Values estimated by a neural network for known or invented materials

Crystal & Functional & Remark & Result \\
\hline
trigonal CaMg₂As₂(101̄1) on an orthorhombic Ba₃P₄(100) substrate, fit 3 & ML-r²SCAN+rVV10 with HSE06 band edges & - & valence band lineup (CaMg₂As₂ measured from Ba₃P₄) 0.05 eV \\
Fm-3m K2S(111) on Pbam PbZrO3(001) & ML-r²SCAN+rVV10 with HSE06 band edges & - & valence band lineup (K₂S measured from PbZrO₃) 0.33 eV \\
t-HfO₂(101) on a monoclinic GdNbO₄(110) substrate, fit 2 & ML-r²SCAN+rVV10 with HSE06 band edges & 4f levels left out & valence band lineup (HfO₂ measured from GdNbO₄) -0.28 eV \\
P21 Te2O5(001) on I41/amd TiO2(101) & ML-r²SCAN+rVV10 with HSE06 band edges & - & valence band lineup (Te₂O₅ measured from TiO₂) 0.08 eV \\
hexagonal MgTe(101̄0) on an α-ZnAl₂S₄(100) substrate & ML-r²SCAN+rVV10 with HSE06 band edges & - & valence band lineup (MgTe measured from ZnAl₂S₄) 1.47 eV \\
I-42m Ag2BaGeS4(100) on P4/nmm LaOCl(001) & ML-r²SCAN+rVV10 with HSE06 band edges & - & valence band lineup (Ag₂BaGeS₄ measured from LaOCl) 2.50 eV \\
orthorhombic SrHfO₃(010) on an orthorhombic YAlO₃(100) substrate, fit 2 & ML-r²SCAN+rVV10 with HSE06 band edges & - & valence band lineup (SrHfO₃ measured from YAlO₃) 0.55 eV \\
orthorhombic Zn₂SnO₄(100) [spinel (110)] on an orthorhombic La₄O₄Se₃(100) substrate & ML-r²SCAN+rVV10 with HSE06 band edges & - & valence band lineup (Zn₂SnO₄ measured from La₄O₄Se₃) -1.55 eV \\